At the ML-HSE06 hybrid DFT level, Na$_{4}$ZrMo$_{4}$O$_{16}$ (I4$_{1}$/a, No. 88) shows a formation energy of -2.22 eV per atom.